hexagonal TbFe3B2 (space group P6/mmm, #191), neutral vacant Fe site, iron chemical potential at its upper limit / ML-DFT-r2SCAN / formation energy E_f 1.84 eV
monoclinic Zr2Sc3Ti20C25 (space group C2/m, #12), neutral vacant C site, carbon chemical potential at its upper limit / ML-DFT-r2SCAN / formation energy E_f -0.04 eV
ZnTiO3 (space group R3c), neutral O vacancy, O-rich / ML-DFT-r2SCAN / formation energy E_f 5.32 eV
Ba4Tc4O11 (space group Pm), neutral O vacancy, O-rich / ML-DFT-r2SCAN / formation energy E_f 4.03 eV
triclinic Ta9Zn3C4N8 (space group P-1, #2), neutral vacant N site, nitrogen chemical potential at its upper limit / ML-DFT-r2SCAN / formation energy E_f 1.85 eV
orthorhombic In6Co9C4S2 (space group Cmmm, #65), neutral vacant In site, indium chemical potential at its upper limit / ML-r2SCAN+rVV10 / formation energy E_f 1.05 eV
trigonal SrLa5Y5S12 (space group P31m, #157), neutral vacant Y site, yttrium chemical potential at its upper limit / ML-DFT-r2SCAN / formation energy E_f 1.28 eV
monoclinic Cu2ZnSnTe2Se2 (space group C2, #5), neutral vacant Se site, selenium chemical potential at its upper limit / ML-r2SCAN+rVV10 / formation energy E_f 2.07 eV
ErTiSe3 (space group R-3), neutral Se vacancy, Se-rich / ML-HSE06+D3 / formation energy E_f 4.26 eV
monoclinic NaTh2(PO4)3 (space group Cc, #9), neutral vacant O site, oxygen chemical potential at its upper limit / ML-DFT-r2SCAN / formation energy E_f 4.69 eV
Cl8O (space group Pca21), neutral Cl vacancy, Cl-rich / ML-r2SCAN+rVV10 / formation energy E_f 0.42 eV
Pd2NAl (space group Fm-3m), neutral N vacancy, N-rich / ML-DFT-r2SCAN / formation energy E_f -0.42 eV
trigonal Ca15PoTe14 (space group P-3m1, #164), neutral vacant Te site, tellurium chemical potential at its upper limit / ML-DFT-r2SCAN / formation energy E_f 4.50 eV
monoclinic Cs4NaZrAgTeSe3 (space group Cm, #8), neutral vacant Ag site, silver chemical potential at its upper limit / ML-r2SCAN+rVV10 / formation energy E_f 0.18 eV
cubic titanium carbide (space group Fm-3m, #225), neutral vacant C site, carbon chemical potential at its upper limit / ML-DFT-r2SCAN / formation energy E_f 0.82 eV
trigonal lutetium arsenate (space group P3121, #152), neutral vacant O site, oxygen chemical potential at its upper limit / ML-DFT-r2SCAN / formation energy E_f 2.71 eV
Ba7Pt12B12 (space group R-3m), neutral Ba vacancy, Ba-rich / ML-DFT-r2SCAN / formation energy E_f 2.06 eV
tetragonal TaNbC2 (space group P4/nmm, #129), neutral vacant Nb site, niobium chemical potential at its upper limit / ML-DFT-r2SCAN / formation energy E_f 3.03 eV
rhombohedral Ba2Nd6GaN2 (space group R3m, #160), neutral vacant N site, nitrogen chemical potential at its upper limit / ML-DFT-r2SCAN / formation energy E_f 3.53 eV
RaMgO3 (space group R-3m), neutral O vacancy, O-rich / ML-DFT-r2SCAN / formation energy E_f 0.49 eV
orthorhombic Ra3Sr4O7 (space group Immm, #71), neutral vacant Ra site, radium chemical potential at its upper limit / ML-DFT-r2SCAN / formation energy E_f 6.18 eV
GdCrN2 (space group P63/mmc), neutral N vacancy, N-rich / ML-DFT-r2SCAN / formation energy E_f 2.44 eV
tetragonal Zn2OSe (space group I-42d, #122), neutral vacant Se site, selenium chemical potential at its upper limit / ML-DFT-r2SCAN / formation energy E_f 3.24 eV
Tm2Pd2O5 (space group P42/m), neutral O vacancy, O-rich / ML-DFT-r2SCAN / formation energy E_f 3.44 eV